Provenance: each value below was estimated by a machine-learned model emulating the named method, and none was calculated or measured. Some random noise has been added.

In estimated DFT-HSE06, the interstitial detachment energy (cost of moving the added interstitial far from the cluster, all species neutral) associated with the defect in diamond-cubic Ge (Fd-3m) made by adding one copper atom in an interstitial position to a single Ga2V defect is 3.0 eV.
In this work, the total binding energy (neutral cluster relative to all its separate neutral parts, positive if bound) for a vacant site bordered by three Ge and one B in substitutional positions in diamond cubic Si at the estimated DFT-HSE06 level is about 1.8 eV.
Property: binding energy (positive if they attract) (between neutral defects); system: a defect pair of nitrogen in an interstitial position and carbon at the silicon position (N_i–C_Si) in zinc-blende Si0.5Ge0.5 (an ordered alloy); estimated DFT-HSE06 value: 0.5 eV.
Going by estimated DFT-HSE06, the binding energy (positive if they attract) (between neutral defects) for an iron–lanthanum defect pair ($\mathrm{Fe_{i}}$–$\mathrm{La_{Ge}}$) in Ge should be 1.84 eV.
Estimated DFT-HSE06 | the Zr_i defect held at the vacancy-centred Sb2V cluster in diamond-cubic Ge (Fd-3m) | interstitial binding energy (relative to the existing neutral cluster and a distant neutral interstitial, positive if bound) | 2.4 eV
The estimated DFT-HSE06 value of the association energy for neutral pair from neutral constituents (energy released on pairing) for substitutional Cu next to substitutional Ru (Cu_Ge–Ru_Ge) in α-germanium is about 0.1 eV.
Method: estimated DFT-HSE06; property: complex binding energy (positive means attraction) for neutral defects; structure: the cobalt–copper complex (Co_Si–Cu_i) in elemental silicon; value: 1.7 eV.
Modelling a vacant site bordered by three B in substitutional positions in diamond cubic elemental silicon (Fd3̄m) with a single fluorine interstitial attached (remark: all defects neutral) with estimated DFT-HSE06, one finds that the binding energy of the added interstitial is 3.6 eV.
In the estimated DFT-HSE06 description of Re on Ge's site next to Zr on Si's site in zinc-blende SiGe (F-43m, an ordered alloy), the binding energy (positive if they attract) (between neutral defects) is about 2.0 eV.
[estimated DFT-HSE06] The interstitial binding energy (relative to the existing neutral cluster and a distant neutral interstitial, positive if bound) for interstitial nitrogen held at a cluster of four Sn substituted next to a vacancy in diamond cubic Si (Fd-3m, #227) is 2.2 eV.
